Values estimated by a neural network for materials that may not exist (not first-principles results)

Calculations on NbPt4Si2 (niobium platinum silicide) (P4_2/mnm, No. 136) with ML-r2SCAN yield a reflectance (633 nm) of 53.6 %.

With ML-r2SCAN, we obtain for As1 Cu1 Hf3 Ni2 S2 (Pmmm, No. 47) a reflectance (633 nm) of 45.6 %.

With ML-r2SCAN, we obtain for H1 Mg2 Rh4 (P4_2/mnm, No. 136) a reflectance (633 nm) of 64.8 %.

With ML-r2SCAN, we obtain for Ca4AuPb3 intermetallic (P4/mmm, No. 123) a reflectance (633 nm) of 74.0 %.

Calculations on La2Nb4AuSn3 intermetallic (P-4m2, No. 115) with ML-r2SCAN yield a reflectance (633 nm) of 51.7 %.

With ML-r2SCAN, we obtain for CaIrAg4 (P-3) a reflectance (633 nm) of 62.0 %.

With ML-r2SCAN, we obtain for Ba10La3Ge5 (barium lanthanum germanide) (Pm, No. 6) a reflectance (633 nm) of 44.2 %.

Calculations on FeNi15Sb4 (iron nickel antimonide) (P2_1/m, No. 11) with ML-r2SCAN yield a reflectance (633 nm) of 62.8 %.

Calculations on MnPt5Sb (manganese platinum antimonide) (Amm2, No. 38) with ML-r2SCAN yield a reflectance (633 nm) of 62.3 %.

Calculations on Sr8PtGa2 (C2/m) with ML-r2SCAN yield a reflectance (633 nm) of 52.5 %.

Calculations on Mg3Pt4 intermetallic (R-3, No. 148) with ML-r2SCAN yield a reflectance (633 nm) of 62.5 %.

With ML-r2SCAN, we obtain for Ge1 La1 Nb1 Se5 (P4/nmm, No. 129) a reflectance (633 nm) of 32.6 %.

With ML-r2SCAN, we obtain for Ti5Mn4In intermetallic (P4/mmm, No. 123) a reflectance (633 nm) of 53.2 %.

With ML-r2SCAN, we obtain for BaPdCr4 intermetallic (Cmcm, No. 63) a reflectance (633 nm) of 48.6 %.

Calculations on In2 Mg2 Pd2 Pt2 Sr3 (P-3m1, No. 164) with ML-r2SCAN yield a reflectance (633 nm) of 63.3 %.

Calculations on TiRh2Pt (Cmcm) with ML-r2SCAN yield a reflectance (633 nm) of 61.6 %.

With ML-r2SCAN+rVV10, we obtain for La4SnAs2P (C2/m) a reflectance (633 nm) of 32.2 %.

With ML-r2SCAN, we obtain for TiNbRu2 intermetallic (F-43m, No. 216) a reflectance (633 nm) of 54.4 %.

Calculations on BaZr2In3Au8 intermetallic (Cmmm, No. 65) with ML-r2SCAN yield a reflectance (633 nm) of 58.7 %.

Calculations on Fe2 Ge2 La1 Rh2 Te4 (P-1, No. 2) with ML-r2SCAN yield a reflectance (633 nm) of 46.6 %.

Calculations on Zr4BaS3 (Pm-3m) with ML-r2SCAN yield a reflectance (633 nm) of 55.1 %.

Calculations on Nb4ZnIr2 intermetallic (Cmcm, No. 63) with ML-r2SCAN yield a reflectance (633 nm) of 61.2 %.

With ML-r2SCAN, we obtain for Y5CuSe4 (yttrium copper selenide) (C2/m, No. 12) a reflectance (633 nm) of 46.1 %.

Calculations on Zr3Ta3Si2C (R-3m) with ML-r2SCAN yield a reflectance (633 nm) of 53.6 %.